Approximate values from a learned model for known or invented materials.

Crystal & Symmetry & Case & Theory & Remark & Result \\
\hline
β-Al0.25In0.5Ga1.25O3/β-AlGaO3 heterojunction, pseudomorphic on β-Al0.25Ga1.75O3(010) & - & - & an ML model of a dielectric-dependent hybrid with spin–orbit coupling & this method failed a lab check & conduction-band offset (β-AlGaO3 minus β-Al0.25In0.5Ga1.25O3) 1.45 eV \\
BaSiO3 & P-1 & Si vacancy, in the growth that favours it most & ML-r²SCAN with HSE06 band edges & further charges may be stable & E_form (E_F at midgap) 3.32 eV \\
monoclinic Cs2Y(CO3)(PO4) & #11 & - & ML-r²SCAN & - & electron effective mass m* 0.64 m_e \\
MgAl2Se4 (0001)/cubic cadmium sulfide (110) & - & - & ML-r²SCAN+rVV10 & this method failed a lab check & interfacial work of separation 0.21 J m⁻² \\